Learned estimates of DFT results for known or invented materials.

crystal	symmetry	theory	spin splitting of the conduction band [meV]
Mg$_3$ZrGa$_4$Ge$_2$N$_{10}$	I$\bar{4}$2m	ML-r²SCAN + spin-orbit coupling	0.0